These calculated values have been blurred a little, so none is exact.

Result for C on N's site next to C on N's site in BN (F-43m), approximate DFT-HSE06 level, pairing energy (isolated defects minus complex) for Fermi level at the valence band maximum: 0.71 eV.
With approximate r2SCAN with HSE06 band edges, the E_c − E_F at the interface for the interface between NbPd3 and 4H-SiC (0001) (remark: this method failed its lab check) is about 1.9 eV.
Going by approximate DFT-r2SCAN, the band offset shift (Al0.5Ga0.5As − GaAs) for substitutional Bi on the As site at the Al0.5Ga0.5As/GaAs(001) interface (0.78 x 10^14 cm^-2) should be about 0.0 eV.
The value we adopt for the approximate DFT-r2SCAN impurity segregation energy (interface minus bulk Al0.5Ga0.5As) of the Al0.5Ga0.5As/GaAs(001) heterojunction with an interfacial Cu interstitial (1.56 x 10^14 cm^-2) is about 0.0 eV.
Going by approximate r2SCAN with HSE06 band edges, the E_F − E_v at the interface for the interface between HfSi2 and AlGaSb2 (110) (remark: this method failed a lab check: a barrier's change between two contacts on one III–V crystal; this method failed a lab check: a barrier's change between two nitrides or other such compounds on Si or Ge) should be about 0.6 eV.
Our approximate DFT-HSE06 estimate of the (0/1-) charge transition level below the CBM for nitrogen replacing oxygen neighboring the oxygen vacancy (N_O–V_O) in bixbyite scandium oxide is 1.40 eV.
For silicon replacing zirconium neighboring silicon replacing zirconium (Si_Zr–Si_Zr) in m-zirconia, the approximate PBE0 (1+/0) charge transition level above the VBM is about 0.91 eV.
